Estimates for ideal, clean interfaces

| compound | functional | remark | work of separation [J/m2] |
|---|---|---|---|
| P63/mmc Tm(0001) on P-3m1 Ta2C(0001) | ML-predicted r²SCAN+rVV10 | - | 3.63 |
| C2/m Ni3Sn4(001) on Pm-3m Ni3Si(111) | ML-predicted r²SCAN+rVV10 | - | 2.9 |
| tetragonal CrO₂(101) grown on cubic PtSn₂(111) | ML-predicted r²SCAN+rVV10 | - | 1.22 |
| Fm-3m K2Se(110) on P63mc CuI(11-20) | ML-predicted r²SCAN+rVV10 | - | 0.4 |
| La(111) on Ni2Si(101) (Co2Si structure) | ML-predicted r²SCAN+rVV10 | this method has passed no lab check, and failed one on pairs that react | 3.22 |
| tetragonal Cu₂S(101) grown on cubic Li₂S(110) | ML-predicted r²SCAN+rVV10 | - | 0.64 |
| hexagonal Hf₂S(0001) grown on MgCu2-type HfMo₂(100) | ML-predicted r²SCAN+rVV10 | - | 4.16 |
| Cu3Au-type VIr₃(100) grown on cubic ZnTe(100) | ML-predicted r²SCAN+rVV10 | this method failed a lab check: work of separation | 2.82 |
| tetragonal CoPt(101) grown on cubic GaP(111)A | ML-predicted r²SCAN+rVV10 | this method failed a lab check: work of separation | 2.13 |
| B2 ThTe(110) grown on α-Ti₂Se(110) | ML-predicted r²SCAN+rVV10 | - | 2.09 |
| hexagonal Hf₅Si₃(101̄1) grown on rhombohedral Y₂C(0001) | ML-predicted r²SCAN+rVV10 | - | 2.35 |
| cubic LaPb₃(100) grown on body-centered cubic Ta(100) | ML-predicted r²SCAN+rVV10 | - | 2.21 |